Surrogate-model predictions

1. ZrH2 (101)/SrCaGe (100) junction: ML-predicted r2SCAN+rVV10 (remark: this method failed a lab check: work of separation) work of separation 0.74 J/m²
2. CeO2 (110)/MgO (100) junction: ML-predicted r2SCAN+rVV10 work of separation 0.76 J/m²
3. Sr3Ti2O7 (001)/BaCl2 (001) junction: ML-predicted r2SCAN+rVV10 work of separation 0.59 J/m²
4. Ti2N (210)/TaRu (110) junction: ML-predicted r2SCAN+rVV10 work of separation 4.31 J/m²
5. Pm-3m ScPd3(110) on Ibam Ti6Ge5(011): ML-predicted r2SCAN+rVV10 work of separation 3.75 J/m²
6. InAs (110)/Cu2CdSnTe4 (001) junction: ML-predicted r2SCAN+rVV10 work of separation 0.43 J/m²
7. Pd (100)/MnPt (001) junction: ML-predicted r2SCAN+rVV10 work of separation 5.12 J/m²
8. YGe3 (010)/monoclinic MoO2 (010) junction: ML-predicted r2SCAN+rVV10 work of separation 2.36 J/m²
9. P3121 IrGe4(0001) on Cmmm BiTi8O7(010): ML-predicted r2SCAN+rVV10 work of separation 2.01 J/m²
10. YPt2 (111)/cubic ZnS (110) junction: ML-predicted r2SCAN+rVV10 (remark: this method failed a lab check: work of separation) work of separation 1.85 J/m²
11. P-31c Ti3O(0001) on Imm2 Cu2SnTe3(010): ML-predicted r2SCAN+rVV10 work of separation 2.49 J/m²
12. P-6m2 MoP(10-10) on Pbam Ti9Se2(010): ML-predicted r2SCAN+rVV10 work of separation 2.62 J/m²